Estimated by a model fitted to DFT

At the ML-r2SCAN+rVV10 level, NiB (111) (Cmcm) on an AlTi₄N₃ (0001) (P6₃/mmc) substrate shows an interface separation energy of 5.06 J m-2.

According to ML-r2SCAN+rVV10, V(110) on Mo-ended Mo3Si(110) (A15 structure) (remark: this method has passed no lab check, and failed one on pairs that react) has a work of interfacial separation per unit area of 5.35 J m-2.

According to ML-r2SCAN+rVV10, Fm-3m YSe(100) on F-43m InAs(100) (remark: this method failed a lab check: work of separation) has an interface separation energy of 1.02 J m-2.

According to ML-r2SCAN+rVV10, YCo₅ (0001) (P6/mmm) on an AuSn (0001) (P6₃/mmc) substrate has an interface separation energy of 3.12 J m-2.